A fitted model's guesses for real and hypothetical materials (not calculations):

Ga2O3(0001) [R-3c]/SnO2(100) [P42/mnm] stack | ML-r2SCAN+rVV10 with HSE06 band edges | valence-band edge of the film above that of the substrate 1.46 eV